Na2SrCoO4 (space group I-42m), (211) surface | ML-r²SCAN+U | γ_surf: 0.80 J/m^2
MgZn5Be4S10 (space group No. 8), (201)-oriented surface | ML-r²SCAN | γ_surf: 0.59 J/m^2
Ti2CrSi6 (space group No. 21), (131)-oriented surface | ML-r²SCAN | γ_surf: 1.83 J/m^2
CeCoIn5 (space group P4/mmm), (101) surface | ML-r²SCAN | γ_surf: 1.02 J/m^2